These calculated values have been blurred a little, so none is exact.

Approximate HSE06 hybrid DFT predicts the (4+/3+) level's depth below the conduction band minimum for a complex of a carbon dopant on an oxygen site and a fluorine interstitial in monoclinic O2Zr (P2_1/c, No. 14) (remark: C_O–F_i(+4) can rearrange into a lower defect; C_O–F_i(+3) can rearrange into a lower defect; C_O–F_i can rearrange into a lower defect) to be about 3.25 eV.
Going by approximate HSE06 hybrid DFT, the (0/1−) level's depth below the conduction band minimum for a complex of a carbon interstitial and a hydrogen interstitial in diamond (C) should be about 1.4 eV.
If you need the (2+/1+) level's depth below the conduction band minimum for interstitial Cu in alpha-Al2O3 (R-3c), approximate HSE06 hybrid DFT gives about 5.3 eV.
For a complex of an oxygen dopant on a phosphorus site and an indium vacancy in ZB InP (remark: O_P–v_In(+4) can rearrange into a lower defect; the host may rearrange around O_P–v_In(+4); O_P–v_In(+2) can rearrange into a lower defect; O_P–v_In can rearrange into a lower defect; the host may rearrange around O_P–v_In(+2); at or just beyond a band edge in HSE06), the (4+/2+) level's depth below the conduction band minimum expected from approximate HSE06 hybrid DFT is about 0.78 eV.
In the approximate HSE06 hybrid DFT description of a complex of a silicon dopant on an aluminum site and a zirconium dopant on an aluminum site in sapphire (Al2O3), the (2+/0) level's depth below the conduction band minimum is about 2.18 eV.
Approximate HSE06 hybrid DFT | a complex of a chlorine dopant on a carbon site and a silicon vacancy in 4H-CSi | (0/1−) level's depth below the conduction band minimum | 1.18 eV
Note that the approximate HSE06 hybrid DFT (3+/2+) level's depth below the conduction band minimum for P on In's site next to Si on In's site in zinc-blende InP (F-43m) is about 0.8 eV.
At the approximate HSE06 hybrid DFT level, the (2+/1+) level's depth below the conduction band minimum for a complex of a manganese dopant on a gallium site and a hydrogen interstitial in hexagonal GaN is 2.69 eV.
The approximate HSE06 hybrid DFT prediction for the (0/1−) level's depth below the conduction band minimum of Be on Ga's site next to Fe on Ga's site in beta-Ga2O3 (C2/m) is about 2.33 eV.
If approximate HSE06 hybrid DFT is used for F on O's site next to interstitial H in wurtzite BeO (P63mc), the resulting (2+/0) level's depth below the conduction band minimum is about 5.23 eV.
Going by approximate HSE06 hybrid DFT, the (0/1−) level's depth below the conduction band minimum for a complex of a silver dopant on a zinc site and a sulfur dopant on an oxygen site in zincite (OZn) should be about 0.91 eV.
Going by approximate HSE06 hybrid DFT, the (2−/3−) level's depth below the conduction band minimum for a complex of a carbon dopant on an aluminum site and a hydrogen interstitial in corundum (Al2O3) (remark: C_Al–H_i(-2) has rearranged away from the named sites; the host may rearrange around C_Al–H_i(-3)) should be about 1.10 eV.
For N on B's site next to O on N's site in h-BN (P63/mmc) (remark: some electrons of N_B–O_N(-2) may be the host's own), approximate HSE06 hybrid DFT gives the (1−/2−) level's depth below the conduction band minimum as about 0.6 eV.
Note on a complex of a zinc dopant on a copper site and an oxygen vacancy in copper oxide (Cu2O) (Pn-3m, No. 224): (0/1−) level's depth below the conduction band minimum with approximate HSE06 hybrid DFT is 0.41 eV.
Applied to a complex of a magnesium dopant on an aluminum site and an aluminum vacancy in rhombohedral AlLaO3 (remark: the host may rearrange around Mg_Al–v_Al(+2); the host may rearrange around Mg_Al–v_Al(0)), approximate HSE06 hybrid DFT gives the (2+/0) level's depth below the conduction band minimum as 4.97 eV.
